Approximate values from a learned model for real and hypothetical materials.

We ran ML-r²SCAN on a neutral Si-site vacancy (V_Si) in Cu₂FeSiSe₄ [P4₂/mbc, #135] (μ_Si at the Si-rich limit) and found that its E_f is 2.31 eV.